## Zr3AsTe3 (P2_1/m), (1 0 0) surface
ML-GGA-PBEsol results
vacuum work function: 4.4 eV